Estimates, from a fitted model

compound | ML-estimated atomic volume [Å³]
Pu5B4N5 = 12.60
UAlB5O11F = 11.14
CsUPO6 = 18.08
UCo6Ge6 = 13.66
BaUGeO6 (P2_1/c, monoclinic) = 15.94
UAsP = 20.0
RbAgUMo3 = 22.4
Th2SnAu = 27.1
NpN3O8 = 14.44
Ac0.18Er0.82 = 31.8
U2Te2Cl2O13 = 17.50
Hf16NpN2Cl4 = 19.93
Th7Au3 (P63mc) = 28.2
U3As2 = 23.3
cesium diuranate = 19.35
UZnInGe2 = 20.6
URb13C2S2TaO12 = 23.1
AgUO6 = 16.32
PuGe2S7 = 23.7
Ca2U7 = 25.3
AgUBO5 = 13.74
Np2AgF9 = 14.38
Cs2UCrBr2O12 = 18.58
RbUScO7 = 16.61